# Surrogate-model predictions for known or invented materials

We ran ML-r²SCAN on the (2 1 0) Cr2AgSe4 surface (space group No. 227) and found that its surface energy is 0.66 J/m².

When YFeC (space group P21/c) is calculated with ML-r2SCAN, from the Fermi surface, the mean plasma frequency is 1.30 eV.